Formula & Space group & Functional & Longitudinal sound velocity [km s⁻¹] \\
\hline
Y$_{5}$SiFe$_{3}$ & P$\bar{6}$2m, no. 189 & ML-r2SCAN meta-GGA & 4.45 \\
Y$_{2}$Pt & Fm$\bar{3}$m, no. 225 & ML-r2SCAN meta-GGA & 3.65 \\
Ba$_{2}$CuZrTe$_{5}$ & Cmc2$_{1}$, no. 36 & ML-r²SCAN+rVV10 & 3.08 \\
Ba$_{3}$La$_{3}$Sc$_{7}$In$_{5}$S$_{16}$ & R$\bar{3}$m, no. 166 & ML-r²SCAN+rVV10 & 4.90 \\
CaMgZn$_{10}$ & Pmmm, no. 47 & ML-r2SCAN meta-GGA & 4.54 \\
Ti$_{2}$H$_{5}$KN$_{3}$O$_{4}$PSe & P$\bar{1}$, no. 2 & ML-r²SCAN+rVV10 & 4.21 \\
ZrW$_{2}$O$_{8}$ (zirconium tungstate) & C2/c, no. 15 & ML-r2SCAN meta-GGA & 4.93 \\
IrMnNi$_{4}$ & F$\bar{4}$3m, no. 216 & ML-r2SCAN meta-GGA & 5.61 \\
SrPd2Ge2 & I4/mmm & ML-r2SCAN meta-GGA & 4.22 \\
Gd7Au3 & P63mc & ML-r2SCAN meta-GGA & 2.82 \\
InBiO2F2 & P-4m2 & ML-r2SCAN meta-GGA & 4.85 \\
Ag$_{2}$Bi$_{6}$S$_{3}$Cl$_{12}$F$_{4}$ & P$\bar{1}$, no. 2 & ML-r2SCAN meta-GGA & 2.85 \\